Surrogate-model predictions

## monoclinic HfO2 (P21/c), Sc on Hf's site next to interstitial Co
ML-predicted DFT-HSE06 results
binding energy (positive if they attract) (Fermi level at the host's own trapped hole's level): 0.55 eV